A fitted model's guesses for real and hypothetical materials.

cesium chromium chloride Cs4Cr3Cl10 in I4/mmm, #139
functional: ML-hybrid DFT (HSE06)
predicted band-gap energy: 0.00 eV

B6CrO12 in R-3
functional: ML-hybrid DFT (HSE06)
predicted band-gap energy: 2.23 eV

Sr2Pt(OH)8 in P21/c, #14
functional: ML-hybrid DFT (HSE06)
predicted band-gap energy: 4.55 eV

ordered InSb0.5P0.5 in I-42d, #122
functional: ML-hybrid DFT (HSE06)
predicted band-gap energy: 0.78 eV

Be2Al3As3Te2 in R3m, #160
functional: ML-hybrid DFT (HSE06)
predicted band-gap energy: 2.11 eV

Nd2TcO3N in Cmcm
functional: ML-hybrid DFT (HSE06)
remark: 4f levels left out
predicted band-gap energy: 0.69 eV

NiH31C17N7O9 in C2/c
functional: ML-hybrid DFT (HSE06)
predicted band-gap energy: 4.71 eV

Ca3Te3W3Au3O23 in P1, #1
functional: ML-hybrid DFT (HSE06)
predicted band-gap energy: 1.62 eV

CaBeAs2 in P63/mmc
functional: ML-hybrid DFT (HSE06)
predicted band-gap energy: 0.00 eV

intermetallic Pd3Al5 in R-3m, #166
functional: ML-hybrid DFT (HSE06)
predicted band-gap energy: 0.00 eV

palladium tin oxide PdSn15O32 in C2, #5
functional: ML-hybrid DFT (HSE06)
predicted band-gap energy: 2.84 eV

barium erbium sulfide BaEr2S4 in Pnma, #62
functional: ML-DD-r²SCANH with spin-orbit coupling
remark: 4f levels left out
predicted band-gap energy: 3.14 eV

Th3O5H in P-3m1
functional: ML-hybrid DFT (HSE06)
predicted band-gap energy: 2.42 eV

Mg8Si3SnSe12S4 in P-3m1
functional: ML-hybrid DFT (HSE06)
predicted band-gap energy: 1.42 eV

Sm7LuTl24S24 in I-4
functional: ML-DD-RSH-CAM with spin-orbit coupling
remark: 4f levels left out
predicted band-gap energy: 1.49 eV

potassium yttrium selenide KYSe2 in R-3m, #166
functional: ML-hybrid DFT (HSE06)
predicted band-gap energy: 2.80 eV

CaMgZn2Ga12O21 in P21, #4
functional: ML-hybrid DFT (HSE06)
predicted band-gap energy: 2.05 eV

BaBi2O4 in C2/c
functional: ML-HSE06+D3
predicted band-gap energy: 3.95 eV

Zn2Si2As3P in C2, #5
functional: ML-DD-RSH-CAM with spin-orbit coupling
predicted band-gap energy: 1.78 eV

SrCaGa4O8 in P21
functional: ML-hybrid DFT (HSE06)
predicted band-gap energy: 4.80 eV

cesium indium bismuth telluride Cs8InBi12Te3 in Imma, #74
functional: ML-hybrid DFT (HSE06)
predicted band-gap energy: 0.07 eV

potassium scandium tin oxide KScSn2O6 in C2/c, #15
functional: ML-GW (G0W0 from r²SCAN)
predicted band-gap energy: 5.01 eV

C10H16CuIN4S2 in C2/c, #15
functional: ML-hybrid DFT (HSE06)
predicted band-gap energy: 3.90 eV

Hg3Mo3As3P4Se2N3 in P3m1
functional: an ML model of an optimally tuned hybrid with spin-orbit coupling
predicted band-gap energy: 0.68 eV

TlAl7Te16O44 in Cm
functional: ML-DD-r²SCANH with spin-orbit coupling
predicted band-gap energy: 4.34 eV

ZrOCl2 in Pca21, #29
functional: ML-hybrid DFT (HSE06)
predicted band-gap energy: 4.86 eV

Al2H6B3Y3V5O20 in P21, #4
functional: ML-hybrid DFT (HSE06)
predicted band-gap energy: 2.55 eV

Ag2SbS2 in C2/m, #12
functional: ML-hybrid DFT (HSE06)
predicted band-gap energy: 0.67 eV

Pt15VS16 in Fmm2
functional: ML-hybrid DFT (HSE06)
predicted band-gap energy: 1.22 eV

C5H6O6U in P21/c
functional: ML-hybrid DFT (HSE06)
predicted band-gap energy: 4.45 eV

SbAsF8 in P21/m, #11
functional: ML-HSE06+D3
predicted band-gap energy: 5.78 eV

Ti3Sn5O16 in P4/mmm
functional: ML-DD-r²SCANH with spin-orbit coupling
predicted band-gap energy: 4.14 eV